Estimated by a model fitted to DFT

[surrogate r2SCAN+rVV10] Pd(001) coating on KTaO3(110) (remark: this method failed a lab check: a work of adhesion's change between two substrates): ideal work of separation (W_sep) = 1.1 J/m²
[surrogate r2SCAN+rVV10] cubic Fe(100)/hexagonal Nb2AlC(10-10) junction: separation work = 2.8 J/m²
[surrogate r2SCAN+rVV10] tetragonal MgAs4(101)/tetragonal Sr2TiO4(001) junction: separation work = 0.7 J/m²
[surrogate r2SCAN+rVV10] fcc Pd(100)/fluorite-type HgF2(111) junction (remark: this method failed a lab check: work of separation): separation work = 1.4 J/m²